Predictions of a model fitted to DFT for real and hypothetical materials (not simulated directly)

## TaMo2TcS8 (Cmcm)
ML-HSE06+D3 results
volume: 17 Å³ per atom

## Ca2ZnRuO6 (C2/m), (31-1) surface
ML-DFT-r2SCAN results
tensile surface stress averaged over directions: -0.2 N/m

## BaZr2Ir4 (I4/mmm)
ML-DFT-r2SCAN results
colour CIELAB (L*): 77

## amorphous W55Ir35Au10
ML-DFT-r2SCAN results
remark: a learned potential made the glass
mean coordination: 12

## Y₂InS (R3̄m)
ML-r²SCAN+rVV10 results
interband ε2 (0.75 eV): 24

## RbLiTe (Pnma)
ML-DFT-r2SCAN results
vibrational free energy (600 K): -209 meV/atom

## CoPt₂RhO₅ (Imm2)
ML-r²SCAN+U results
elastic constant (C66): 50 GPa

## Sc₂Co₅Ga₄ (Fmmm)
ML-DFT-r2SCAN results
states at Fermi level: 0.47 per eV per atom

## LaPd₉In₂ (R3̄m)
ML-DFT-r2SCAN results
reflectance (450 nm): 56 %

## ZrTiGa₂Te₂Al₂ (P4̄m2)
ML-DFT-r2SCAN results
elastic constant (C44): 37 GPa

## V₆PdBi (Pm3̄)
ML-DFT-r2SCAN results
largest spin moment within a sphere: 1.3 μB

## CdCaSc4O8 (R3m)
ML-DFT-r2SCAN results
zero point energy: 64 meV/atom

## BaSnTeO₆ (P312)
ML-DFT-r2SCAN results
elastic constant (C33): 101 GPa

## LiMg3(HSeO3)6(SeO3)2 (R-3)
ML-r²SCAN+U shifted to the HSE06 gap results
Abbe number: 30

## Na4ZnO3 (Cc)
ML-r²SCAN+U results
predicted gap slope with log volume: -2.2 eV

## CuCdS₂ (R3̄m)
ML-DFT-r2SCAN results
unscreened plasma energy of free electrons: 3.4 eV